# ML estimates

At the ML-DFT (r2SCAN) level, Ti₁₁Pd₄Zn₉ in Cmmm shows a density of states at the Fermi energy of 0.549 per eV per atom.
At the ML-DFT (r2SCAN) level, Al₂₄SnSi₄OsO₄₈ in P2 shows a density ρ of 4.12 g/cc.
According to ML-r2SCAN with spin–orbit coupling, GaNbI₈ in Cmcm has a valence-band spin-splitting strength αv of 0.0000 eV Å.
According to ML-r2SCAN+rVV10, PtSb3 in Pmm2 has an absorption cross section per unit volume of a small sphere in water from 700 to 1350 nm of 4.10 μm²/μm³.
At the ML-DFT (r2SCAN) level, Nb₄TiMn₃ in P4/mmm shows a stiffness coefficient c11 of 363 GPa.
At the ML-DFT (r2SCAN) level, TaHPd6Au5 in C2/m shows a formation energy E_f calculated with spin–orbit coupling (SOC) of -0.21 eV/atom.
According to ML-DFT (r2SCAN), the (110) surface of MnAgSb in F-43m has a tensile surface stress τ averaged over in-plane directions of 0.81 N/m.
According to ML-DFT (r2SCAN), CaMg₃Pt in Pm3̄m has an interband ε2 at 1 eV of 17.3.